Approximate values from a learned model for materials that may not exist.

P-3m1 ZrSe2(0001) on I-42d AgGaS2(101) by ML-r²SCAN+rVV10 (remark: this method failed a lab check) => work of separation (WoS) 0.25 J m-2
MoP (10-11) on a TaIr3 (100) substrate by ML-r²SCAN+rVV10 (remark: this method failed a lab check) => work of separation (WoS) 5.23 J m-2
Fm-3m TaC(100) on Pa-3 PtP2(100) by ML-r²SCAN+rVV10 (remark: this method failed a lab check) => work of separation (WoS) 1.78 J m-2
YPt3 (100) on an orthorhombic BaTiO3 (100) substrate by ML-r²SCAN+rVV10 (remark: this method failed a lab check) => work of separation (WoS) 2.60 J m-2
Fm-3m CdO(100) on I4/mmm CaO2(001) by ML-r²SCAN+rVV10 (remark: this method failed a lab check) => work of separation (WoS) 0.63 J m-2
NdGa2 (0001) on an AlSb (111)B substrate, lattice match 3 by ML-r²SCAN+rVV10 (remark: this method failed a lab check) => work of separation (WoS) 2.40 J m-2
PtSn (10-11) on a LiBr (100) substrate by ML-r²SCAN+rVV10 (remark: this method failed a lab check) => work of separation (WoS) 0.50 J m-2
tetragonal GeO2 (110) on a Cu2HgSiTe4 (001) substrate by ML-r²SCAN+rVV10 (remark: this method failed a lab check) => work of separation (WoS) 0.47 J m-2
Cmcm TiSi2(010) on Cmc21 Si2N2O(110) by ML-r²SCAN+rVV10 (remark: this method failed a lab check) => work of separation (WoS) 2.32 J m-2
InGaN2 (110) [wurtzite (10-10)] on a hexagonal CdS (11-20) substrate by ML-r²SCAN+rVV10 (remark: this method failed a lab check) => work of separation (WoS) 1.11 J m-2
Fm-3m ScSe(100) on P63/mmc CuScO2(11-20) by ML-r²SCAN+rVV10 (remark: this method failed a lab check) => work of separation (WoS) 1.20 J m-2
Mg3P2O8 (011) on a GaAs (111)A substrate, lattice match 3 by ML-r²SCAN+rVV10 (remark: this method failed a lab check) => work of separation (WoS) 0.49 J m-2
Pd (100) on a Cu2ZnSnS4 (100) substrate by ML-r²SCAN+rVV10 (remark: this method failed a lab check) => work of separation (WoS) 2.47 J m-2
OsAl2 (110) on an YScO3 (001) substrate by ML-r²SCAN+rVV10 (remark: this method failed a lab check) => work of separation (WoS) 2.12 J m-2
Pt (110) on a cubic C (100) substrate by ML-r²SCAN+rVV10 (remark: this method failed a lab check) => work of separation (WoS) 4.62 J m-2
YRh2 (111) on a CdTe (110) substrate by ML-r²SCAN+rVV10 (remark: this method failed a lab check) => work of separation (WoS) 1.90 J m-2